Values estimated by a neural network for known or invented materials (not first-principles results):

Compound, Symmetry, Functional, Static dielectric constant ε0
orthorhombic La₂RhSbO₇, "Imma, no. 74", ML-r²SCAN, 16.8
cubic LiYF₄, "I4̄3d, no. 220", ML-r²SCAN, 7.8
tetragonal LaY₂InSiTe₇, "P4̄, no. 81", ML-r²SCAN, 24.2
orthorhombic Rb₃RuO₃, "Cmcm, no. 63", ML-r²SCAN, 8.5
triclinic C₈H₄FNO₂, "P1̄, no. 2", ML-r2SCAN+rVV10 and HSE06, 4.17
Cd2PCl, I-42d, ML-r²SCAN, 11.7
rhombohedral Mg₃NiSi₃Sb₆Se, "R3, no. 146", ML-r2SCANh, 14.3
monoclinic Rb₂PdMo₃O₁₂, "C2/c, no. 15", ML-r2SCANh, 8.0
triclinic Co₂Ni₂As₃P₃O₁₆, "P1̄, no. 2", ML-r2SCAN+U and HSE06, 7.3
orthorhombic Na₂S₃, "Cmc2₁, no. 36", ML-r2SCAN and r2SCAN+rVV10, 8.3
tetragonal BeCdGe₂P₄, "I4̄2m, no. 121", ML-r²SCAN, 13.0
monoclinic CsCoHP₃O₁₀, "C2, no. 5", ML-r2SCAN+U and HSE06, 7.4
tetragonal Fe₂Te₃O₁₂, "P4̄2₁c, no. 114", "ML-r2SCAN+U, with HSE06's ε∞", 11.7
Lu2Te4O11, C2/c, ML-r²SCAN, 21.6
monoclinic PbSiS₄, "C2/m, no. 12", ML-r2SCAN+rVV10 and HSE06, 16.7
cubic Li₄Mg₃(PO₄)₃Cl, "P4̄3n, no. 218", ML-r²SCAN, 4.74
monoclinic Li₄Ca₃Ge₂N₆, "C2/m, no. 12", ML-r2SCANh, 19.5
rhombohedral Ba₆Sc₂Lu₄O₁₅, "R32, no. 155", ML-r²SCAN, 24.5
orthorhombic BiO(NbO₃), "Aem2, no. 39", ML-r2SCAN and r2SCAN+rVV10, 60.7
monoclinic Nb₂Mo₂O₁₁, "C2/m, no. 12", ML-r²SCAN, 32.7
triclinic SmMgB₅O₁₀, "P1, no. 1", ML-r²SCAN, 8.0
monoclinic Rb₂LaUTe₄, "P2/m, no. 10", ML-r2SCAN and r2SCAN+rVV10, 11.7
monoclinic Sc₂TiMnO₆, "P2₁/c, no. 14", ML-r2SCAN+U and HSE06, 34.1
YIn2CrS6, R3, ML-r²SCAN, 17.7
monoclinic Sr₃Mg₃Zr₂Ti₄N₁₂, "P2₁, no. 4", ML-r²SCAN, 21.7
rhombohedral FeGaCl₆, "R3̄, no. 148", ML-r2SCAN+U and HSE06, 8.5
rhombohedral Ti₄Ag₂PoTe₃O₂₁, "R3̄, no. 148", ML-r2SCAN+U and HSE06, 28.5
Mn7FeSn6Te3O32, Pnma, ML-r2SCAN+U and HSE06, 13.9
triclinic ScMoN₃, "P1̄, no. 2", ML-HSE06, 22.6
orthorhombic ZnTe₂O₅, "Pbcn, no. 60", ML-r²SCAN, 17.3
triclinic Er₃Ag₂Te₂Ir₃S₁₄, "P1̄, no. 2", ML-r²SCAN, 16.6
rhombohedral Ca₃V₂O₈, "R3̄m, no. 166", ML-r2SCAN+D4, 21.3